Predictions of a model fitted to DFT for possibly hypothetical materials:

With ML-r2SCAN+rVV10, we obtain for Ca₃PI₂ (P3̄m1) an atomisation energy per atom of 3.77 eV atom⁻¹.
Calculations on alpha-calcium difluoride with ML-HSE06 hybrid DFT yield a refr. index of 1.462.
Calculations on SrNi2(SbO4)2 (R-3) with ML-HSE06 hybrid DFT yield a sub-bandgap reflectance of 0.094.
Calculations on Ca₃V (P4/mmm) with ML-r2SCAN meta-GGA yield an ω_p,min of 1.78 eV.
With ML-r2SCAN meta-GGA, we obtain for Zr3In3SnPd (P-6m2) a width of the energy range where the principal components of Re ε differ in sign of 0.000 eV.
With ML-r2SCAN with HSE06 band edges, we obtain for interstitial vanadium in AcVO₄ (I4₁/amd) (in the growth that favours it most) (remark: further charges may be stable) an energy of formation for net charge 0 with the electron chemical potential at the VBM of 2.23 eV.
With ML-r2SCAN shifted to the HSE06 gap, we obtain for La(TeO₃)Cl (Pnma) a photon energy at which the direct absorption coefficient reaches 10 μm⁻¹ of 5.59 eV.
With ML-r2SCAN meta-GGA, we obtain for TaSbO₄ (P2₁) a predicted minimum direct band gap of 3.24 eV.